These calculated values have been blurred a little, so none is exact

HfSiO4 (I41/amd), F on O's site next to a vacancy of Si by approximate hybrid DFT (HSE06) (remark: F_O–v_Si(+1) can rearrange into a lower defect; the host may rearrange around F_O–v_Si(+1); F_O–v_Si can rearrange into a lower defect; v_Si(0) can rearrange into a lower defect; v_Si can rearrange into a lower defect) -> pairing energy for F_O⁺ + V_Si⁰ → (F_O-V_Si)⁺ (> 0 is attractive) 1.7 eV
monoclinic HfO2 (P21/c), pair made of a vacancy on the hafnium sublattice and a silicon-on-hafnium substitution by approximate hybrid DFT (HSE06) (remark: Si_Hf–v_Hf(-4) may not be converged; Si_Hf–v_Hf can rearrange into a lower defect; v_Hf(-4) may not be converged) -> pairing energy for EF = Ev + Eg/2 (> 0 is attractive) 2.16 eV
4H-SiC, pair made of a gallium-on-silicon substitution and a boron-on-silicon substitution by approximate hybrid DFT (HSE06) -> pairing energy for B_Si⁰ + Ga_Si⁰ → (B_Si-Ga_Si)⁰ (> 0 is attractive) 0.78 eV
GaN, pair made of an interstitial hydrogen atom and a silicon-on-gallium substitution by approximate hybrid DFT (HSE06) -> pairing energy for EF = Ev + Eg/2 (> 0 is attractive) -0.23 eV
Si, pair made of a substitutional tellurium atom and a substitutional germanium atom by approximate hybrid DFT (HSE06) -> pairing energy for n-type limit, EF = Ec (> 0 is attractive) 0.23 eV
GaAs, pair made of a sulfur-on-arsenic substitution and a gallium-on-arsenic antisite by approximate hybrid DFT (HSE06) -> pairing energy for Ga_As⁻ + S_As⁺ → (Ga_As-S_As)⁰ (> 0 is attractive) 0.53 eV
sapphire (Al2O3), pair made of a nitrogen-on-oxygen substitution and a calcium-on-aluminum substitution by approximate hybrid DFT (HSE06) -> pairing energy for n-type limit, EF = Ec (> 0 is attractive) -1.12 eV